{"compound": "Ba₂Si₆Ge₃", "space_group": "P-62m", "method": "ML-r2SCAN meta-GGA", "ħω_p,min [eV]": 1.87}
{"compound": "Y₃Co₂Ge₇", "space_group": "Cmmm", "method": "ML-r2SCAN meta-GGA", "density of states at the Fermi level [per eV per atom]": 0.486}
{"compound": "trigonal Li₂CeP₂(0001)/monoclinic CaTiSiO₅(100) heterojunction", "method": "ML-r²SCAN+rVV10 with HSE06 band edges", "band offset CBM(Li₂CeP₂) − CBM(CaTiSiO₅) [eV]": 0.27}
{"compound": "Zn₃Si₂O₇", "space_group": "P4₂/nmc", "method": "ML-r2SCAN meta-GGA", "phonon band center [cm-1]": 444}
{"compound": "Ni(BCl₄)Cl", "space_group": "C2/c", "method": "ML-r²SCAN+U", "vib. free energy (600 K) [meV atom⁻¹]": -128}
{"compound": "Y6Mg5Bi", "space_group": "Immm", "method": "ML-r2SCAN meta-GGA", "elastic stiffness C44 [GPa]": 39.9}
{"compound": "rhombohedral Al₂O₃(01-12) grown on rhombohedral ScAlCO(10-11)", "method": "ML-r²SCAN+rVV10", "interface dipole barrier [eV]": 0.27}
{"compound": "Te₆Ru₃Se₄O₂", "space_group": "Pa-3", "method": "ML-r2SCAN meta-GGA", "σ_abs/V for a small spherical nanoparticle in water at λ = 700–1350 nm [μm²/μm³]": 2.59}